Fddd TiSi2(111) on P63/mmc MoTe2(0001) | ML-r2SCAN+rVV10 (remark: this method failed a lab check) | work of interfacial separation: 0.38 J m⁻²